Estimated by a model fitted to DFT

We ran ML-r2SCAN+rVV10 on the trigonal CaZn2P2(0001)/cubic boron arsenide (111)B interface and found that its work of separation per unit area is 1.74 J/m^2.
When I4/mmm La2BiO2(103) on P63/mmc Hf(0001) is calculated with ML-r2SCAN+rVV10, the work of separation per unit area is 2.26 J/m^2.
When the cubic iron monosilicide (100)/δ-ZnCl2(010) interface is calculated with ML-r2SCAN+rVV10, the work of separation per unit area is 1.29 J/m^2.
We ran ML-r2SCAN+rVV10 on the tetragonal lanthanum copper oxysulfide (001)/cubic iron disulfide (100) interface and found that its work of separation per unit area is 1.37 J/m^2.
We ran ML-r2SCAN+rVV10 on the hexagonal beryllium(0001)/monoclinic Ta2Se3(10-1) interface and found that its work of separation per unit area is 0.42 J/m^2.
We ran ML-r2SCAN+rVV10 on the hexagonal Nb2AlC(0001)/tetragonal magnesium fluoride (101) interface (remark: this method failed a lab check: work of separation) and found that its work of separation per unit area is 1.22 J/m^2.
We ran ML-r2SCAN+rVV10 on the cubic hafnium carbide (100)/α-V3S(100) interface and found that its work of separation per unit area is 3.28 J/m^2.
When the tetragonal Pd4Se(100)/tetragonal AlGaAs2(112) [zincblende (110)] interface is calculated with ML-r2SCAN+rVV10 (remark: this method failed a lab check: work of separation), the work of separation per unit area is 2.35 J/m^2.
We ran ML-r2SCAN+rVV10 on the hexagonal scandium oxysulfide (0001)/rhombohedral CaSnF6(01-12) interface and found that its work of separation per unit area is 0.62 J/m^2.
When Pm-3m LiTl(100) on Pm-3m Ba3SnO(100) is calculated with ML-r2SCAN+rVV10, the work of separation per unit area is 1.16 J/m^2.
When Fm-3m RbI(100) on P-3m1 MgI2(0001) is calculated with ML-r2SCAN+rVV10, the work of separation per unit area is 0.16 J/m^2.
When the hexagonal gallium nitride (10-10)/orthorhombic distrontium silicide (100) interface is calculated with ML-r2SCAN+rVV10, the work of separation per unit area is 1.6 J/m^2.
When the cubic magnesium ditelluride (100)/orthorhombic silver metasilicate (001) interface is calculated with ML-r2SCAN+rVV10, the work of separation per unit area is 1.25 J/m^2.
We ran ML-r2SCAN+rVV10 on the bcc niobium(110)/fluorite-type PtIn2(110) interface and found that its work of separation per unit area is 3.4 J/m^2.
We ran ML-r2SCAN+rVV10 on the wurtz-stannite Cu2HgSiS4(110)/tetragonal BaAu2O4(100) interface and found that its work of separation per unit area is 1.37 J/m^2.
We ran ML-r2SCAN+rVV10 on the NaTl-type LiGa(111)/monoclinic hafnium triselenide (001) interface (remark: this method failed a lab check: work of separation) and found that its work of separation per unit area is 0.89 J/m^2.
When the cubic thorium mononitride (100)/tetragonal strontium tungstate (112) interface is calculated with ML-r2SCAN+rVV10 (remark: this method failed a lab check: work of separation), the work of separation per unit area is 1.56 J/m^2.
When the tetragonal Pt3Ge(112)/hexagonal zirconium diboride (0001) interface is calculated with ML-r2SCAN+rVV10, the work of separation per unit area is 4.95 J/m^2.
We ran ML-r2SCAN+rVV10 on the wurtz-stannite AgCd2GaS4(010)/cubic lead telluride (111) interface and found that its work of separation per unit area is 0.35 J/m^2.
When the L10 platinum manganese (001)/body-centered tetragonal indium(001) interface is calculated with ML-r2SCAN+rVV10, the work of separation per unit area is 2.56 J/m^2.
When I4/mcm Hf2Ge(101) on Cmcm BaPd(111) is calculated with ML-r2SCAN+rVV10, the work of separation per unit area is 1.83 J/m^2.
When the monoclinic Ni3Sn4(100)/cubic ruthenium aluminide (110) interface is calculated with ML-r2SCAN+rVV10, the work of separation per unit area is 3.26 J/m^2.
When the CsCl-type TmTl(111)/cubic indium antimonide (111)A interface is calculated with ML-r2SCAN+rVV10 (remark: this method failed a lab check: work of separation), the work of separation per unit area is 1.8 J/m^2.
We ran ML-r2SCAN+rVV10 on the skutterudite cobalt triantimonide (110)/rhombohedral RbYS2(10-14) interface and found that its work of separation per unit area is 0.68 J/m^2.
We ran ML-r2SCAN+rVV10 on the orthorhombic Ag2BaSnSe4(010)/hexagonal BaAgSb(0001) interface and found that its work of separation per unit area is 0.61 J/m^2.
When the tetragonal Pd4Se(100)/tetragonal BaCu2O2(100) interface is calculated with ML-r2SCAN+rVV10 (remark: this method failed a lab check: work of separation), the work of separation per unit area is 1.79 J/m^2.
We ran ML-r2SCAN+rVV10 on the rhombohedral bismuth(01-12)/monoclinic Pt5Se4(001) interface and found that its work of separation per unit area is 0.88 J/m^2.
We ran ML-r2SCAN+rVV10 on the tetragonal pentatungsten trisilicide (101)/cubic manganese sulfide (100) interface (remark: this method failed a lab check: work of separation) and found that its work of separation per unit area is 1.85 J/m^2.
When P63/mmc Ti(10-10) on Fm-3m TiC(100) is calculated with ML-r2SCAN+rVV10, the work of separation per unit area is 4.06 J/m^2.
We ran ML-r2SCAN+rVV10 on the hexagonal tungsten carbide (10-11)/cubic YPt3(111) interface and found that its work of separation per unit area is 3.79 J/m^2.
When the bcc chromium(111)/orthorhombic TaVO5(101) interface is calculated with ML-r2SCAN+rVV10 (remark: this method failed a lab check: work of separation), the work of separation per unit area is 1.97 J/m^2.
When the orthorhombic YGe(010)/zinc-blende zinc telluride (110) interface is calculated with ML-r2SCAN+rVV10 (remark: this method failed a lab check: work of separation), the work of separation per unit area is 1.06 J/m^2.